Gd4TaNb7O24 [I4/mmm], (301) surface | ML-r2SCAN | surface energy σ 1.06 J m⁻²
FeBr3 [Aea2] | ML-r2SCAN+U+rVV10 (remark: without LO-TO splitting) | highest-frequency Γ mode without LO–TO splitting 286 cm-1